Surrogate-model predictions

## P4/mmm NbRu(110) on Fm-3m MgO(100)
ML-estimated r²SCAN+rVV10 results
remark: this method failed a lab check: work of separation
W_sep: 1.22 J m-2

## tetragonal ZrO₂(100) deposited on orthorhombic Si₂N₂O(110)
ML-estimated r²SCAN+rVV10 results
W_sep: 2.5 J m-2

## cubic SrHg(110) deposited on tetragonal CdZnTe₂(100) [zincblende (110)]
ML-estimated r²SCAN+rVV10 results
remark: this method failed a lab check: work of separation
W_sep: 1.11 J m-2

## bcc Li(100) deposited on monoclinic HfZrO₄(001) [ferroelectric hafnia (100)]
ML-estimated r²SCAN+rVV10 results
remark: this method failed a lab check: work of separation
W_sep: 1.73 J m-2

## cubic FeNi₃(110) deposited on tetragonal Nb₃Si₂(100)
ML-estimated r²SCAN+rVV10 results
W_sep: 4.96 J m-2

## Pd(001) on a Ta₂C(011̄2) (anti-CdI2 type) substrate
ML-estimated r²SCAN+rVV10 results
remark: this method has passed no lab check, and failed one on pairs that react
W_sep: 4.48 J m-2

## Fm-3m ZrN(100) on Pm-3m Cu3Au(100)
ML-estimated r²SCAN+rVV10 results
W_sep: 2.41 J m-2

## orthorhombic Ru₂Si(001) deposited on cubic Nb₃Pt(100)
ML-estimated r²SCAN+rVV10 results
W_sep: 4.61 J m-2

## Fm-3m Cu(111) on P42/mnm TaO2(100)
ML-estimated r²SCAN+rVV10 results
W_sep: 1.04 J m-2

## cubic AlAs(111)A deposited on rhombohedral Ba₂NF(0001)
ML-estimated r²SCAN+rVV10 results
W_sep: 1.34 J m-2

## Pm-3m NdCd(111) on Im-3m V(110)
ML-estimated r²SCAN+rVV10 results
W_sep: 2.93 J m-2

## Tl(0001) on SnO2(100) (rutile structure)
ML-estimated r²SCAN+rVV10 results
remark: this method failed a lab check: a work of adhesion's change between two substrates
W_sep: 0.81 J m-2

## orthorhombic BaPd(010) deposited on cubic V₃Sb(100)
ML-estimated r²SCAN+rVV10 results
W_sep: 1.49 J m-2

## orthorhombic Y₄C₅(010) deposited on orthorhombic Nb₃B₄(101)
ML-estimated r²SCAN+rVV10 results
W_sep: 3.74 J m-2

## bcc Nb(100) deposited on trigonal SrMg₂N₂(101̄1)
ML-estimated r²SCAN+rVV10 results
remark: this method failed a lab check: work of separation
W_sep: 1.71 J m-2

## MAX-phase Ti₂AlN(0001) deposited on rhombohedral Al₄C₃(0001)
ML-estimated r²SCAN+rVV10 results
remark: this method failed a lab check: work of separation
W_sep: 2.46 J m-2

## PbFCl-type CaHBr(001) deposited on tetragonal Sr₃Ti₂O₇(001)
ML-estimated r²SCAN+rVV10 results
W_sep: 0.38 J m-2

## Re(0001) on RuO2(100) (rutile structure)
ML-estimated r²SCAN+rVV10 results
remark: this method has passed no lab check, and failed one on pairs that react
W_sep: 3.71 J m-2

## cubic CoSi(100) deposited on cubic DyH₂(111)
ML-estimated r²SCAN+rVV10 results
W_sep: 2.47 J m-2

## P63/mmc Mg(0001) on Fm-3m InTe(111)
ML-estimated r²SCAN+rVV10 results
W_sep: 0.98 J m-2

## hexagonal Ru(101̄1) deposited on hexagonal HfB₂(0001)
ML-estimated r²SCAN+rVV10 results
W_sep: 5.98 J m-2

## δ-NbN(100) deposited on hexagonal LaCu₂(101̄0)
ML-estimated r²SCAN+rVV10 results
W_sep: 1.92 J m-2

## L12 NbIr₃(110) deposited on orthorhombic SrNbO₃(010)
ML-estimated r²SCAN+rVV10 results
W_sep: 3.24 J m-2

## tetragonal ZnP₂(001) deposited on cubic SrSe(100)
ML-estimated r²SCAN+rVV10 results
W_sep: 0.4 J m-2